Estimated by a model fitted to DFT

## Pt(100) on a Pr<sub>2</sub>O<sub>2</sub>S(0001) substrate
ML-r2SCAN+rVV10 results
remark: this method failed a lab check: work of separation
separation work: 1.63 J/m^2

## Nb<sub>2</sub>GaC(0001) on a ZrB<sub>12</sub>(100) substrate
ML-r2SCAN+rVV10 results
separation work: 4.87 J/m^2